Surrogate-model predictions

ML-predicted HSE06 predicts that the K_{i}–Si_{Hf} center in baddeleyite-type hafnium oxide (remark: shallow levels aren't counted) has an acceptor level (0/−) above E_v of 4.69 eV.